A fitted model's guesses for possibly hypothetical materials (not simulated directly):

Calculations on the As_Te–Te_As double antisite in As₈Te₉ [R3̄m] (charge: 0) with ML-r²SCAN+rVV10 yield an energy to exchange two nearby atoms of 0.2 eV.
Calculations on Fe₂GaMoO₆ (iron gallium molybdenum oxide) [R3] with ML-r²SCAN+U (remark: without LO-TO splitting) yield a highest zone-center phonon frequency of 673 cm⁻¹.
With ML-DFT-LDA, we obtain for the (0001) surface of ZrPt2 [P63/mmc] a work function of 4.9 eV.
Calculations on a (101̄0) slab of Zr₆Y₂Cr intermetallic [R3̄] with ML-r2SCAN meta-GGA yield a surface energy of 1.5 J/m².